Ge in R-3m, dilute limit of Rh doping
functional: ML-r2SCAN+rVV10
solution energy E_sol (elemental solute reference): 0.2 eV

GaN(10-10) with a LaPt5 overlayer
functional: ML-r2SCAN with HSE06 band edges
remark: this method failed a lab check
electron injection barrier: 1.5 eV

P42/mnm IrO2(110) on I222 Ag2BaSnSe4(010)
functional: ML-r2SCAN+rVV10 with HSE06 band edges
remark: this method failed a lab check
electron injection barrier: 0.9 eV

Ga1 Ge1 N1 Sr2 in P21/m, Ti_Sr center
functional: ML-DD-RSH-CAM
remark: further charges may be stable
charge-state transition level (0/-) referenced to the VBM: 0.6 eV

Zn0.1875Cd0.125Mg0.6875S/GaAs heterojunction, pseudomorphic on MgS(110)
functional: ML-HSE06+SOC
remark: this method failed a lab check
conduction-band edge of GaAs above that of Zn0.1875Cd0.125Mg0.6875S: -0.2 eV

amorphous 56SiO2-29.7SrO-14.3Ta2O5 (mol%)
functional: ML-DFT-r2SCAN
remark: a learned potential made the glass
formation energy: -3.1 eV per atom

amorphous Si95Li5 oxide
functional: an ML model of a learned potential
ρ_mass: 2.2 g/cm³

Bi1 Ga1 Sn2 in I-42d, V_Sn^0 center, Sn-rich
functional: ML-DFT-r2SCAN
defect formation energy: 1.2 eV